Values estimated by a neural network for materials that may not exist:

amorphous Ir36Si28Zr26Ti10 oxide / ML-r2SCAN+rVV10 (remark: a learned potential made the glass) / dens.: 5.46 g/cc
PdGa5 on InP(001) / ML-r²SCAN / energy per unit interface area: 0.39 J/m2
InP₁₋ₓSbₓ (x = 0.4375)–InₓAl₁₋ₓAs (x = 0.5) heterointerface (substrate: InAs(110)) / ML-HSE06 + spin-orbit coupling (remark: this method failed a lab check) / CBO (second layer − the first layer): -0.06 eV
Ag2In2Se3S in C2, interstitial O / an ML model of the study of a defect (r2SCAN+rVV10, against HSE06's band edges) (remark: further charges may be stable) / ΔE_f of the defect at midgap under optimal growth conditions for its formation: 1.78 eV
NH₄BeCl₃ in P1 / ML-r2SCAN+rVV10 / hole effective mass: 4.4 m_e
amorphous SiO2/HfO2 with an oxide layer of 50% Ag and 50% Sm / ML-r²SCAN (remark: a learned potential made the glass; this method failed a lab check; the HfO2 is largely crystalline) / threshold-voltage change (ΔV_TH): -0.842 V
TiO in P6̄m2, migration of the O vacancy, path: the easiest / ML-r2SCAN on a learned potential's paths / E_m: 3.50 eV
Mg₄Si₄PdPt₃ in P2₁/c / ML-r²SCAN / bulk modulus: 120 GPa
TbNi2In in Pnma / ML-r²SCAN / G: 34.7 GPa
Ni4As in P4/mbm / ML-PBEsol / predicted band gap: 0.00 eV
(110)-oriented SnS₂ surface in I4̄2d / ML-r²SCAN / E_vac − E_VBM: 6.38 eV
(111)-oriented RuNbO₄ surface in Cmmm / ML-RPBE / DFT-RPBE CO adsorption energy: -1.71 eV
CaGaAlSe4 in I-4m2 / ML-r2SCAN+rVV10 / predicted band gap: 2.15 eV
V₉Zn₂CuO₁₉ in C2/c / ML-r²SCAN / G: 61 GPa
BaMo(BO₃)₂ in P2₁ / ML-r2SCAN+rVV10 / G: 36.3 GPa
Ca2SnSe4 in Cmmm, (100) surface / ML-r2SCAN+rVV10 / E_vac − E_VBM: 5.63 eV